Q: What does ML-DFT-r2SCAN give for Y₂In₁₆SbAs₃ in Ibam, no. 72?
A: The interband ε2 (0.5 eV) is 148.